Surrogate-model predictions

We ran ML-estimated r2SCAN+rVV10 on a Sr<sub>2</sub>Nb<sub>5</sub>O<sub>9</sub> (001) (P4/mmm)/YSi (001) (Cmcm) stack and found that its work of separation is 1.46 J/m². We ran ML-estimated r2SCAN+rVV10 on a NbN (10-10) (P-6m2)/Bi<sub>2</sub>Se<sub>3</sub> (0001) (R-3m) stack (remark: this method failed a lab check: work of separation) and found that its work of separation is 0.31 J/m². We ran ML-estimated r2SCAN+rVV10 on Fm-3m NdS(100) on P4/mmm Ba2Nb5O9(001) and found that its work of separation is 1.98 J/m². When a Hf<sub>2</sub>S (0001) (P6<sub>3</sub>/mmc)/TeO<sub>3</sub> (10-11) (R-3c) stack is calculated with ML-estimated r2SCAN+rVV10 (remark: this method failed a lab check: work of separation), the work of separation is 8.71 J/m². When a CoSi<sub>2</sub> (110) (Fm-3m)/KErTe<sub>2</sub> (10-14) (R-3m) stack is calculated with ML-estimated r2SCAN+rVV10 (remark: this method failed a lab check: work of separation), the work of separation is 0.95 J/m². We ran ML-estimated r2SCAN+rVV10 on a SrMg (100) (Pm-3m)/SrCl<sub>2</sub> (111) (Fm-3m) stack (remark: this method failed a lab check: work of separation) and found that its work of separation is 0.32 J/m². We ran ML-estimated r2SCAN+rVV10 on a CoPt (101) (P4/mmm)/Cu<sub>3</sub>Au (111) (Pm-3m) stack and found that its work of separation is 3.64 J/m². We ran ML-estimated r2SCAN+rVV10 on a CuAu<sub>3</sub> (110) (Pm-3m)/Ti (10-11) (P6<sub>3</sub>/mmc) stack and found that its work of separation is 4.19 J/m². When a ZrSi (111) (Cmcm)/LaZn<sub>5</sub> (10-10) (P6/mmm) stack is calculated with ML-estimated r2SCAN+rVV10, the work of separation is 2.38 J/m². When an IrO<sub>2</sub> (100) (P4<sub>2</sub>/mnm)/Y<sub>2</sub>C (10-14) (R-3m) stack is calculated with ML-estimated r2SCAN+rVV10, the work of separation is 4.27 J/m². When a Ta (100) (Im-3m)/TaRu (101) (P4/mmm) stack is calculated with ML-estimated r2SCAN+rVV10, the work of separation is 4.43 J/m². When a TiRu (100) (Pm-3m)/Na (100) (Im-3m) stack is calculated with ML-estimated r2SCAN+rVV10, the work of separation is 1.42 J/m². When a ZrMo<sub>2</sub> (100) (Fd-3m)/Pd (111) (Fm-3m) stack is calculated with ML-estimated r2SCAN+rVV10, the work of separation is 5.05 J/m². When a RbYS<sub>2</sub> (0001) (R-3m)/SmSI (0001) (R-3m) stack is calculated with ML-estimated r2SCAN+rVV10, the work of separation is 0.26 J/m². We ran ML-estimated r2SCAN+rVV10 on an Er (10-10) (P6<sub>3</sub>/mmc)/Tm<sub>2</sub>O<sub>2</sub>S (01-11) (P-3m1) stack (remark: this method failed a lab check: work of separation) and found that its work of separation is 2.3 J/m². We ran ML-estimated r2SCAN+rVV10 on an AuSn (10-10) (P6<sub>3</sub>/mmc)/VTc (110) (Pm-3m) stack and found that its work of separation is 2.81 J/m².